According to ML-r2SCAN with HSE06 band edges, Hg vacancy in Ca2HgMnS4 (I-42m) (in the growth that favours it most) (remark: further charges may be stable) has a ΔHf (EF = E_VBM + Eg/2) of 1.74 eV.
According to ML-r2SCAN+rVV10, the (112) surface of SrY2Si2S8 (Cc) has an E_vac − E_VBM of 6.01 eV.
According to ML-r2SCAN with HSE06 band edges, Sn on Ge's site in Ba2Ge (Pnma) (in the growth that favours it most) (remark: further charges may be stable) has a ΔHf (EF = E_VBM + Eg/2) of 0.01 eV.
At the ML-r2SCAN+rVV10 with HSE06 band edges level, Fm-3m Co2MnSi(110) on Fm-3m Mg2Ge(111) (remark: this method failed a lab check) shows a Schottky barrier Φn of -0.05 eV.
According to ML-DFT-r2SCAN, amorphous silicon gallium tungsten oxide (Ga/(Si+Ga+W) = 0.19, W/(Si+Ga+W) = 0.16) (remark: a learned potential made the glass) has a DC dielectric constant of 5.16.
According to ML-r2SCAN+rVV10, monoclinic BiInS2 (C2/m) has a bulk elastic modulus of 47.1 GPa.
At the ML-r2SCAN+rVV10 level, monoclinic YAl2As3S9 (P2_1/c) shows a G of 14.2 GPa.
At the ML-r2SCAN+rVV10 with HSE06 band edges level, a Ta2GaC (0001) [P6_3/mmc] contact to CaGa2As2 (10-14) [R-3m] (remark: this method failed a lab check) shows a Schottky barrier Φn of 0.63 eV.
At the ML-r2SCAN+rVV10 level, a-C:H (40 at.% H, 1.960 g/cm3) (remark: a learned potential made the glass) shows a tensile modulus of 160 GPa.
According to ML-DFT-PBEsol, orthorhombic Sc3SbP (Pmmn) has a G of 48.3 GPa.
According to ML-DFT-HSE06, triclinic Li7P3S11 (P-1) has an estimated band gap of 3.66 eV.
At the ML-r2SCAN+rVV10 level, a-HfSiAlON (19.2 at.% Hf, 13.3 at.% Si, 6.6 at.% Al, 32.9 at.% O and 28 at.% N) (remark: a learned potential made the glass) shows a tensile modulus of 158 GPa.
At the ML-DFT-r2SCAN level, a dilute Ni dopant in Au shows a heat of solution ΔH_sol from the pure element of 0.54 eV.
At the ML-DFT-r2SCAN level, monoclinic Mg2Zn3Ga (Cm) shows a formation energy per atom of -0.11 eV atom⁻¹.
According to ML-r2SCAN+rVV10 with HSE06 band edges, a Nb atom occupying a W lattice site (NbW) in trigonal WSeS (P-3m1) (remark: further charges may be stable) has a transition level ε(0/1−) measured from the VBM of 0.08 eV.
According to ML-r2SCAN+rVV10, a neutral vacancy on the Sc sublattice (VSc) in rhombohedral ScBe3As3 (R-3) (Sc-rich limit) has a defect formation enthalpy ΔHf of 4.56 eV.